Estimates from a network trained on simulations (not first-principles results)

compound; symmetry; method; result
Cu₂PdIn; P6₃/mmc; ML-r2SCAN meta-GGA; resistivity times mean free path along best axis 8.0 ×10⁻¹⁶ Ω m²
Y₂CSe; R3̄m; ML-r2SCAN+rVV10; permittivity at 633 nm (ε1) 8.8
YBi₂S₄Cl; Pca2₁; ML-r2SCAN meta-GGA; highest polar longitudinal frequency 326 cm-1
Ag₂In₅Zn; I4/mmm; ML-r2SCAN meta-GGA; reflectance (dip in reflectance) 81.0 %